Estimates, from a fitted model

# ML-estimated bulk modulus K [gigapascals]; ML-estimated atomic volume [Å³ per atom]; ML-estimated characteristic Debye temperature [kelvin]
C6Se: 31.3 12.8 398
In0.9Pd0.1: 51 24 147
H1.96F0.04: 1.04 12.6 141
TiFe1.2635SbOs0.0665: 135 16.1 378
Rb4Hf3Te16: 22.0 36 148
ErSeI: 24.1 34 155
Bi2SeI: 37.5 34 129
Tl2MoN4: 52 17.6 202
YPd3Se0.06S3.94: 113 18.3 267
Al0.05In0.95N: 133 15.1 396
HfTeZrCr: 109 19.9 272
Al8LuPd4: 131 16.0 407
Cr6Se: 133 12.7 442
YP12Ir4: 182 15.7 448
Ga4Fe3B3S15: 58 18.6 344
LaBi2Ru2: 87 23 188